Learned estimates of DFT results for materials that may not exist (not calculations):

monoclinic Sr2Ti4ZnO11 (strontium titanium zinc oxide) in P21; ML-r2SCAN+U; net magnetic moment μ: 0.000 μB/atom